Predictions of a model fitted to DFT for real and hypothetical materials (not simulated directly).

ML-DFT (r2SCAN) predicts that Ba3ErNi6Ge12S2 in P21/m has a S-wave velocity V_S of 2.51 km/s.